## Am1 N4 Sc2 Y1 (space group R3m, #160)
ML-r2SCAN meta-GGA results
phonon-limited resistivity at 300 K: 62 μΩ cm

## Ge2 P3 Si1 (space group C2/m, #12), phosphorus vacancy, at the chemical potential limit most favorable to the defect
ML-r2SCAN with HSE06 band edges results
remark: further charges may be stable
formation energy with Fermi level in mid gap: 2.04 eV

## amorphous 36.4Nb$_2$O$_5$–47.1SiO$_2$–6.4Al$_2$O$_3$–10TiO$_2$ (mol%)
an ML model of a learned potential results
density: 3.54 g/cm³

## BaThO$_3$ (barium thorate) (space group I4/mcm, #140), (110) face
ML-r2SCAN meta-GGA results
surface energy: 0.92 J/m2

## Zr (zirconium) (space group P6/mmm, #191), single yttrium impurity atom
ML-r2SCAN meta-GGA results
heat of solution from its element: 0.31 eV

## F5 Ge1 Ti2 (space group I4/mcm, #140)
ML-r2SCAN meta-GGA results
formation energy: -2.88 eV/atom

## B1 Cu2 In1 Se4 (space group I$\bar{4}$, #82), indium-site tin
ML-r2SCAN with HSE06 band edges results
remark: further charges may be stable
transition level above valence band (+1/0): 1.19 eV

## ScHf3C4 (space group P2/c), C migration by the vacancy mechanism, path: the easiest
ML-r2SCAN on a learned potential's paths results
migration barrier: 2.59 eV

## Ru4 Yb2 Zn3 (space group Cmce, #64)
ML-r2SCAN+rVV10 results
formation energy: -0.19 eV/atom

## Sb(0001) on SnO2(110) (rutile structure)
ML-r2SCAN+rVV10 with HSE06 band edges results
electron barrier: -0.49 eV

## TaMnSiIrPd (space group F-43m)
ML-r2SCAN meta-GGA results
bulk modulus: 207 GPa

## NaLi5ZnS4 (space group R3m)
ML-r2SCAN, over all directions results
mean electron effective mass: 0.37 m_e

## Co1 O6 Sr2 Tm1 (space group I4/mmm, #139)
ML-r2SCAN+U results
mean electron effective mass: 1.81 m_e

## amorphous Ge$_{49}$Se$_{32}$Te$_{19}$
ML-r2SCAN+rVV10 results
remark: a learned potential made the glass
Young's modulus: 29.0 GPa

## Ag1 Cr14 Ho7 O37 Ti1 (space group Pmm2, #25)
ML-r2SCAN+U results
formation energy: -2.79 eV/atom

## Ag1 Sb2 Se4 (space group Fd$\bar{3}$m, #227)
ML-r2SCAN+rVV10 results
formation energy: -0.18 eV/atom